Estimates for ideal, clean interfaces

At the ML-r²SCAN+rVV10 level, a film of Co$_2$MnGe(110) on GaP(110) (remark: this method failed a lab check: work of separation) shows a work of separation of 2.24 J m-2.
At the ML-r²SCAN+rVV10 level, a film of ScAl$_3$(100) on YCu$_5$(10-10) shows a work of separation of 2.99 J m-2.
At the ML-r²SCAN+rVV10 level, a film of LaB$_6$(111) on Ti$_3$SiC$_2$(0001) shows a work of separation of 3.6 J m-2.
According to ML-r²SCAN+rVV10, a film of Ti(10-11) on Ca$_3$WO$_6$(10-1) (remark: this method failed a lab check: work of separation) has a work of separation of 3.1 J m-2.
According to ML-r²SCAN+rVV10, a film of KPrO$_2$(10-14) on BiAlO$_3$(11-20) has a work of separation of 1.14 J m-2.
According to ML-r²SCAN+rVV10, Cc Cu2SnS3(010) on Cmcm Gd3NbO7(100) has a work of separation of 1.69 J m-2.
At the ML-r²SCAN+rVV10 level, a film of Hf$_3$Ge$_2$(110) on AlSb(110) (remark: this method failed a lab check: work of separation) shows a work of separation of 2.1 J m-2.
According to ML-r²SCAN+rVV10, Ni(111) bonded to TaN-terminated tungsten carbide-structured TaN(10−11) (remark: this method has passed no lab check, and failed one on pairs that react) has a work of separation of 3.91 J m-2.
At the ML-r²SCAN+rVV10 level, a film of LaScO$_3$(100) on AlP(110) shows a work of separation of 1.96 J m-2.
According to ML-r²SCAN+rVV10, Ce(111) on SnO2(110) (rutile structure) (remark: this method failed a lab check: a work of adhesion's change between two substrates) has a work of separation of 3.18 J m-2.
According to ML-r²SCAN+rVV10, a film of PtGe(011) on ZrH$_2$(101) has a work of separation of 2.2 J m-2.
According to ML-r²SCAN+rVV10, Ba(110) bonded to IrO$_2$(101) (remark: this method has passed no lab check, and failed one on pairs that react) has a work of separation of 3.14 J m-2.
According to ML-r²SCAN+rVV10, a film of Fe(100) on PtGe(011) has a work of separation of 2.75 J m-2.
According to ML-r²SCAN+rVV10, Fm-3m Pd(111) on Immm LiC(011) (remark: this method failed a lab check: work of separation) has a work of separation of 1.93 J m-2.
According to ML-r²SCAN+rVV10, a film of InGaSb$_2$(001) [zincblende (100)] on CuAlTe$_2$(001) has a work of separation of 1.07 J m-2.
According to ML-r²SCAN+rVV10, a film of TiSi$_2$(021) [Cmcm] on BeO(10-10) (remark: this method failed a lab check: work of separation) has a work of separation of 0.52 J m-2.
According to ML-r²SCAN+rVV10, a film of BiOBr(001) on RbCaF$_3$(100) has a work of separation of 0.23 J m-2.
According to ML-r²SCAN+rVV10, P6222 NbSi2(10-10) on Pm-3m HoMg(100) has a work of separation of 3.22 J m-2.
At the ML-r²SCAN+rVV10 level, a film of LiZn(111) on Cu$_2$SnTe$_3$(121) shows a work of separation of 1.41 J m-2.
At the ML-r²SCAN+rVV10 level, a film of AlInAs$_2$(100) [zincblende (110)] on tetragonal BaTiO$_3$(210) shows a work of separation of 0.93 J m-2.
According to ML-r²SCAN+rVV10, a film of TiO(201) on Nb$_5$Se$_4$(100) has a work of separation of 1.08 J m-2.
According to ML-r²SCAN+rVV10, a film of Rb$_2$S(110) on Li$_3$N(10-10) has a work of separation of 0.44 J m-2.
According to ML-r²SCAN+rVV10, a film of CrSb(10-10) on rhombohedral InSe(0001) (remark: this method failed a lab check: work of separation) has a work of separation of 0.1 J m-2.
According to ML-r²SCAN+rVV10, a film of Ta$_3$B$_2$(111) on Sc$_2$Te$_3$(001) (remark: this method failed a lab check: work of separation) has a work of separation of 1.67 J m-2.